* amorphous Ge14Si11Te65S10: ML-r2SCAN with HSE06's shift (remark: a learned potential made the glass; this method failed a lab check) estimated Tauc gap energy ET 0.71 eV
* amorphous Te78Ti17La5 oxide: ML-r2SCAN with HSE06's shift (remark: a learned potential made the glass; this method failed a lab check) estimated Tauc gap energy ET 3.57 eV
* amorphous Se-S-Sb-Te (32 at.% S, 19 at.% Sb and 3 at.% Te, balance Se): ML-r2SCAN with HSE06's shift (remark: a learned potential made the glass; this method failed a lab check) estimated Tauc gap energy ET 1.31 eV
* amorphous strontium scandium zirconium gallium oxide (Sr0.65Sc0.22Zr0.09Ga0.04O1.22): ML-r2SCAN with HSE06's shift (remark: a learned potential made the glass; this method failed a lab check) estimated Tauc gap energy ET 4.58 eV